1. Ba2Tl2O5 (P21/m): ML-r2SCAN electronic part of the relative permittivity (ε_el) 5.06
2. monoclinic CuSb3Te10Tl2Y6 (P2): ML-r2SCAN (remark: without LO-TO splitting) highest Γ-point phonon frequency 193 1/cm
3. monoclinic MoO32P8Si3Sr4 (C2), Sr_{i} center, in the growth regime where the defect forms most readily: ML-r2SCAN with HSE06 band edges (remark: further charges may be stable) defect formation energy E^f for a mid-gap Fermi level 2.13 eV
4. ZrCoO4 (I41/a): ML-r2SCAN+U and HSE06 static dielectric constant ε_0 29.7
5. CaSnO3/CaHfO3 on NdGaO3(001): an ML model of a dielectric-dependent hybrid+SOC (remark: this method failed a lab check) conduction band offset ΔE_c (positive if lower in CaSnO3) 1.91 eV
6. orthorhombic AgNdS6Sn2 (Pmn21): ML-HSE06+D3 formation energy per atom -0.86 eV per atom
7. β-Al0.75In0.5Ga0.75O3/β-Ga1.75In0.25O3 heterojunction grown on β-Al0.75In0.5Ga0.75O3(010): an ML model of a dielectric-dependent hybrid+SOC (remark: this method failed a lab check) valence band offset ΔE_v (positive if lower in β-In0.25Ga1.75O3) 0.04 eV
8. Ni2As2O7 (P-3): ML-HSE06 estimated bandgap 4.22 eV
9. monoclinic CaGeO5Ru (C2/c), neutral V_{O} center, μ_O at the O-rich limit: ML-r2SCAN energy of formation 3.32 eV
10. In0.5Al0.5As/In0.1875Al0.8125As0.1875Sb0.8125 on GaSb(001): ML-HSE06+SOC (remark: this method failed a lab check) valence band offset ΔE_v (positive if lower in In0.1875Al0.8125As0.1875Sb0.8125) -0.32 eV
11. glassy Sn0.83Pb0.1Ti0.07O1.9: ML-r2SCAN (remark: a learned potential made the glass) ε_s 16.0
12. In0.125Al0.875As0.4375Sb0.5625/Si0.78125Ge0.15625Sn0.0625 heterojunction grown on AlAs0.77Sb0.23(110): ML-HSE06+SOC (remark: this method failed a lab check) conduction band offset ΔE_c (positive if lower in In0.125Al0.875As0.4375Sb0.5625) -0.34 eV
13. monoclinic Se4Tl2W (C2), T/K = 300: ML-r2SCAN isotopically pure κ_ph 0.32 W/(m·K)
14. tetragonal K2PbSe4Si (I-42m): ML-r2SCAN+rVV10 hole effective mass 0.98 m_0
15. monoclinic ordered Hf0.5Zr0.5Cl4 (C2): ML-HSE06 estimated bandgap 4.58 eV
16. Pd (111)/Mo-terminated Mo3Si (001) (A15 type) interface: ML-r2SCAN+rVV10 (remark: this method failed a lab check) interfacial cleavage energy 4.35 J/m^2
17. monoclinic CaLaPdSnTa (P21/m): ML-r2SCAN plasma frequency ω_p 2.11 eV
18. orthorhombic O5TaV (Pnma), Ta and V on each other's sites, charge: 0: ML-r2SCAN close anti-site pair energy 1.60 eV
19. rhombohedral As2Ba3O8 (R-3m), C_{As} center: ML-r2SCAN with HSE06 band edges (remark: further charges may be stable) (0/-) thermodynamic transition level above the valence band edge 2.06 eV
20. cubic ordered SnAs0.0625Sb0.9375 (I-43m): ML-r2SCAN, quasi-harmonic to first order direction-averaged linear expansion coefficient α_L(300 K) computed with the r2SCAN functional 6.9 ppm/°C
21. HfO2–crystalline Hf3Mo interface, interfacial oxygen 4.5 nm⁻²: ML-r2SCAN (remark: a learned potential made the glass) unrelaxed work of adhesion 3.40 J/m^2
22. Fm-3m RbCl(110) on P4mm BaTiO3(100): ML-r2SCAN+rVV10 with HSE06 band edges valence band offset ΔE_v (positive if lower in BaTiO3) -0.34 eV
23. 1L-HfS2 contacted by Cr (110): ML-r2SCAN+rVV10 rigid work of separation 2.41 J/m^2
24. tetragonal BrSeTl (I41/a), (100) surface plane: ML-r2SCAN valence band maximum below the vacuum level 6.08 eV